Learned estimates of DFT results for materials that may not exist (not calculations).

ML-r2SCAN+U+rVV10 gives Gd2PF2 (P-3m1) a magnetization of 0.008 T.
ML-r2SCAN predicts that Ga6Rh4Ca (P-6m2) has an elastic tensor component C12 of 109 GPa.